{"compound": "a-Al0.71Zr0.22La0.07Ox", "method": "ML-r2SCAN with HSE06's shift", "remark": "a learned potential made the glass; this method failed a lab check", "predicted Tauc gap [eV]": 5.67}
{"compound": "a-P–Te–Se (31 at.% P, 59 at.% Te and 10 at.% Se)", "method": "ML-r2SCAN with HSE06's shift", "remark": "a learned potential made the glass; this method failed a lab check", "predicted Tauc gap [eV]": 0.64}